{"compound": "aluminium", "space_group": "Fm-3m, cubic", "system": "Nb as a dilute alloying solute", "method": "ML-DFT (r2SCAN)", "dissolution energy from the elemental solute [eV]": -1.10}
{"compound": "Ir", "space_group": "Fm-3m", "system": "dilute Sr solute", "method": "ML-DFT (r2SCAN)", "dissolution energy from the elemental solute [eV]": 3.53}
{"compound": "elemental silver", "space_group": "Fm-3m, cubic", "system": "Zr as a dilute alloying solute", "method": "ML-DFT (r2SCAN)", "dissolution energy from the elemental solute [eV]": 0.39}
{"compound": "Mn", "space_group": "P63/mmc", "system": "dilute Y solute", "method": "ML-DFT (r2SCAN)", "dissolution energy from the elemental solute [eV]": 0.93}